1. Cu2TeS3 in Cc: ML-r2SCAN, without spin-orbit coupling, over all directions electron effective mass m* 0.7 m_0
2. Zn2InAsN4 in No. 7: ML-DFT-r2SCAN (remark: without LO-TO splitting) highest optical phonon frequency at Γ 773 cm⁻¹
3. Immm RbO(001) on P21/c SrBiO3(010): ML-r2SCAN+rVV10 with HSE06 band edges hole barrier from RbO into SrBiO3 0.2 eV
4. cubic ScAuSn (110)/rhombohedral CaCN2 (01-12) junction: ML-r2SCAN+rVV10 (remark: this method failed a lab check) ideal work of separation 0.9 J/m²